Estimated by a model fitted to DFT

NdCd(110) covered by TbHg(110) by ML-predicted r2SCAN+rVV10 -> work of separation 2.3 J/m²